These calculated values have been blurred a little, so none is exact

| compound | symmetry | system | theory | remark | result |
|---|---|---|---|---|---|
| SiC | - | B_Si–V_Si pair [-2], 4H, unpaired electrons: 3 | approximate r2SCAN | - | migration enthalpy (within the (0 0 1) plane) 3.8 eV |
| HfO2 | Pca21 | Cr in interstitial configuration with charge 0, polar orthorhombic, unpaired electrons: 2 | approximate r2SCAN | If the spin changes on the way, to 4 unpaired electrons, the barrier in r2SCAN could be as low as 1.75 eV; If the spin changes on the way, to 4 unpaired electrons, the barrier in HSE06 could be as low as 1.60 eV | energy barrier for diffusion (excluding formation) (along [0 0 1]) 2.84 eV |
| Si-I | - | nearest-neighbor pair of a silicon interstitial and phosphorus on the silicon site | approximate HSE06 | P_Si–Si_i(0) has rearranged away from the named sites | energy lowering upon pairing, P_Si(+1) + Si_i(-1) → P_Si–Si_i(0) 1.4 eV |
| monoclinic ZrO2 | P21/c | Sc_Zr substitution next to Si replacing a Zr atom | approximate HSE06 | - | binding energy (positive if they attract) (Sc_Zr(-1) + Si_Zr(0) → Sc_Zr–Si_Zr(-1)) 0.29 eV |